## K2SiF6 (Fm-3m)
ML-HSE06 results
predicted bandgap: 9.9 eV

## Rb7SrLi7O9 (Cm)
ML-r²SCAN results
static dielectric constant ε0: 11

## Fe6Si2H (Fm-3m)
ML-r²SCAN results
formation energy: -0.1 eV atom⁻¹

## InB3S6 (P1)
ML-r²SCAN results
valence-band hole effective mass: 1.6 m₀